Approximate values from a learned model for materials that may not exist.

Calculations on the (120) surface plane of ZnBeTe<sub>2</sub> in Pna2<sub>1</sub> with ML-r²SCAN+rVV10 yield a surface energy of 0.45 J/m². Calculations on the P impurity in Ni at T = 550 K with ML-r2SCAN yield a free energy of segregation to grain boundaries of -1.05 eV. With ML-r²SCAN+rVV10, we obtain for the (100) surface plane of Ag<sub>2</sub>Pt<sub>3</sub>Sb<sub>2</sub>O<sub>12</sub> in P-1 a surface energy of 0.71 J/m². Calculations on Al0.75Ga0.25As/Si0.125Ge0.875 on Si0.6875Ge0.3125(001) with ML-HSE06+SOC (remark: this method failed a lab check) yield a hole barrier from the first layer into the second of -0.93 eV. Calculations on La<sub>0.8</sub>Zr<sub>0.2</sub>O<sub>1.6</sub> glass with ML-r²SCAN+rVV10 (remark: a learned potential made the glass) yield a formation energy of -3.70 eV/atom. With ML-r2SCAN, we obtain for VCo<sub>3</sub>Pt<sub>12</sub> in P4/mmm a bulk modulus of 248 GPa. Calculations on KNbTe<sub>2</sub> in Cm with ML-r²SCAN+rVV10 (remark: without LO-TO splitting) yield a top optical phonon of 235 cm⁻¹. With ML-RPBE, we obtain for the (10-11) surface of ReAg5Bi6Sb6 in P-3 an adsorption energy of O by RPBE of 0.67 eV. Calculations on YNb3O6 in P-62m with ML-r2SCAN yield a shear modulus of 103 GPa. With ML-r2SCAN, we obtain for amorphous Hf48Ti33Fe19 oxide (remark: a learned potential made the glass) a static dielectric constant of 21.4. With ML-r²SCAN+U, we obtain for LaWO<sub>2</sub> in C2/m a bulk modulus of 137 GPa. With ML-DD-RSH-CAM, we obtain for a vacancy on the Li sublattice in Li<sub>2</sub>CdSiTe<sub>4</sub> in I-42m (remark: further charges may be stable) a transition level above valence band (0/-1) of 0.30 eV.